A fitted model's guesses for known or invented materials (not first-principles results).

Calculations on KAsAu2S2 [R-3m] with ML-r2SCAN+rVV10 yield an estimated minimum direct band gap with spin-orbit coupling of 1.4 eV.

Calculations on ScI3 [R-3] with ML-r2SCAN+rVV10 yield an estimated minimum direct band gap with spin-orbit coupling of 2.2 eV.

With ML-HSE06, we obtain for CsKTe [P4/nmm] an estimated minimum direct band gap with spin-orbit coupling of 2.7 eV.

Calculations on C12H12N2O7 [P2_12_12] with ML-HSE06 yield an estimated minimum direct band gap with spin-orbit coupling of 4.0 eV.

Calculations on In2HfGeTe6 [C2] with ML-HSE06 yield an estimated minimum direct band gap with spin-orbit coupling of 1.0 eV.

Calculations on IrPSe [P2_1/c] with ML-r²SCAN yield an estimated minimum direct band gap with spin-orbit coupling of 1.6 eV.

With ML-r2SCAN+rVV10, we obtain for KPbSbBr6 [P312] an estimated minimum direct band gap with spin-orbit coupling of 2.5 eV.

With ML-r2SCAN+rVV10, we obtain for SrSn2At6 [C2/m] an estimated minimum direct band gap with spin-orbit coupling of 1.2 eV.

With ML-HSE06, we obtain for LaNb3O9 [P2_1/m] an estimated minimum direct band gap with spin-orbit coupling of 4.1 eV.

With ML-r²SCAN, we obtain for NaSb3O8 [P2_1/c] an estimated minimum direct band gap with spin-orbit coupling of 2.0 eV.

Calculations on SrLaAgTeSe2 [Cmcm] with ML-HSE06 yield an estimated minimum direct band gap with spin-orbit coupling of 1.9 eV.

Calculations on (NH4)4BaBr6 [P4/mnc] with ML-r2SCAN+rVV10 yield an estimated minimum direct band gap with spin-orbit coupling of 4.3 eV.

With ML-r2SCAN+rVV10, we obtain for Cs5RbIn2I7Br [C2/m] an estimated minimum direct band gap with spin-orbit coupling of 3.1 eV.

With ML-r²SCAN, we obtain for Ca2Cr4CuNiO16 [P-3m1] an estimated minimum direct band gap with spin-orbit coupling of 0.8 eV.

With ML-r2SCAN+rVV10, we obtain for Ca2GaF3 [Immm] an estimated minimum direct band gap with spin-orbit coupling of 1.3 eV.

With ML-HSE06, we obtain for Cs3Ca2NbO6 [C2/m] an estimated minimum direct band gap with spin-orbit coupling of 4.4 eV.

Calculations on K9Te4P3Se6O2 [I-4m2] with ML-HSE06 yield an estimated minimum direct band gap with spin-orbit coupling of 2.0 eV.

Calculations on BaThP2 [R-3m] with ML-r2SCAN+rVV10 yield an estimated minimum direct band gap with spin-orbit coupling of 0.5 eV.

With ML-r²SCAN, we obtain for Y2HfS5 [Pnma] an estimated minimum direct band gap with spin-orbit coupling of 1.6 eV.

With ML-r²SCAN, we obtain for SrLaTi2O5N [P42_12] an estimated minimum direct band gap with spin-orbit coupling of 1.9 eV.

Calculations on CaAgSF [P4/nmm] with ML-GW (G0W0@r2SCAN) yield an estimated minimum direct band gap with spin-orbit coupling of 2.7 eV.

Calculations on Zn4Se3Cl2 [Pmn21] with ML-r2SCAN+rVV10 yield an estimated minimum direct band gap with spin-orbit coupling of 2.3 eV.

With ML-HSE06, we obtain for Be2NiSe3 [Cc] an estimated minimum direct band gap with spin-orbit coupling of 1.9 eV.

With ML-r²SCAN, we obtain for NaMgTa2O6F [Imma] an estimated minimum direct band gap with spin-orbit coupling of 4.3 eV.